# Surrogate-model predictions for real and hypothetical materials (not calculations)

crystal & symmetry & method & remark & result \\
\hline
ScIr on a ZnO (000-1) substrate & - & ML-r2SCAN with HSE06 band edges & this method failed a lab check & p-type Schottky barrier 2.43 eV \\
Pm-3m NiAl(110) on F-43m SiC(110) & - & ML-r2SCAN+rVV10 & - & potential step due to the interface dipole -0.26 eV \\
NaBaCe$_{2}$(SeO$_{3}$)$_{4}$F & No. 194 & ML-r2SCAN+U shifted to the HSE06 gap & - & direct absorption onset at α = 1 μm⁻¹ 4.99 eV \\
interface of AlAs with Al$_{0.4375}$Ga$_{0.5625}$As$_{0.3125}$P$_{0.6875}$, coherently strained to (001)-oriented GaAs & - & ML-HSE06 + spin-orbit coupling & - & predicted band gap E$_{g}$ of AlAs 1.98 eV \\